Machine-learning estimates for real and hypothetical materials:

At the ML-r²SCAN with HSE06 band edges level, the Ni2Ga3/6H-SiC(0001) metal-semiconductor junction (remark: this method failed a lab check) shows an n-type Schottky barrier of 1.06 eV. At the ML-r²SCAN with HSE06 band edges level, RhIn on Si(110) (remark: this method failed a lab check) shows an n-type Schottky barrier of 0.64 eV. At the ML-r²SCAN with HSE06 band edges level, the NbGa3/GaAs(110) metal-semiconductor junction (remark: this method failed a lab check) shows an n-type Schottky barrier of 0.61 eV. According to ML-r²SCAN with HSE06 band edges, Ti2N on GaAs(001) (remark: this method failed a lab check) has an n-type Schottky barrier of 0.61 eV.